| crystal | method | remark | result |
|---|---|---|---|
| YH2(111) [Fm-3m]/TaBO4(100) [I41/amd] | ML-r²SCAN+rVV10 | - | interface dipole barrier -1.59 eV |
| amorphous B22H41N8Si29 (ρ = 2.011 g/cm³) | ML-r²SCAN with HSE06's shift | a learned potential made the glass; this method failed a lab check | n at 633 nm 2.87 |